HfTi7V7GaAs8C8 (#164) by ML-DFT (r2SCAN) => estimated energy band gap 0.0 eV
SrHfO3–BaSnO3 heterointerface, strained to Ba0.5Pb0.5Zr0.5Ge0.5O3 (001) by an ML model of a dielectric-dependent hybrid+SOC (remark: this method failed a lab check) => Ev(first layer) - Ev(second layer) 0.2 eV
SnGe2S6 (#38) by ML-DFT-PBEsol => estimated energy band gap 1.6 eV
Ge3Si13 (#1), Cd_Ge center by an ML model of the study of a defect (r2SCAN, against HSE06's band edges) (remark: further charges may be stable) => E_form (mid-gap Fermi level, growth conditions favoring the defect) 2.4 eV
WC-type ZrTe(10-10) grown on cubic BP(110), coincidence cell 2 by ML-r2SCAN+rVV10 (remark: this method failed a lab check) => work of separation W_sep 0.5 J m-2
β-(Al0.375Ga0.625)2O3–β-Al0.75In0.5Ga0.75O3 heterointerface, strained to β-In2O3 (010) by an ML model of a dielectric-dependent hybrid+SOC (remark: this method failed a lab check) => Ev(first layer) - Ev(second layer) 0.0 eV
ReSeS (P21/c), at 300 K by ML-DFT (r2SCAN) => isotope-pure lattice thermal conductivity (LTC) 32 W/(m·K)
Bi2SnTe5 (#4) by ML-r2SCAN+rVV10 => bulk elastic modulus 24 GPa
Cs4SnGe8 (I4mm), (110) surface by ML-DFT (r2SCAN) => surface energy per unit area 0.2 J m-2
Hg2CdZnTe4 (#121), (0 0 1) surface plane, from the bulk band edges by ML-DFT (r2SCAN) => ionization energy 5.0 eV
BaLa2SiPtAu3 (#12), V_Au migration, path: the easiest by ML-r2SCAN on a learned potential's paths => migration barrier 1.1 eV
Zr4GaGe3 (Pm) by ML-DFT (r2SCAN) => bulk elastic modulus 131 GPa